Rough figures, taken from calculations and perturbed at random

We ran approximate HSE06 on a nearest-neighbor pair of a H_i interstitial and a vacancy on the Hf site in monoclinic HfO2 (P21/c) (remark: v_Hf(-4) may not be converged) and found that its binding energy (positive if they attract) (v_Hf(-4) + H_i(+1) → v_Hf–H_i(-3)) is 2.98 eV.

We ran approximate HSE06 on the B_Si-N_O complex in alpha-quartz SiO2 (P3221) and found that its energy released by the reaction B_Si(-1) + N_O(-1) → B_Si–N_O(-2) is -1.87 eV.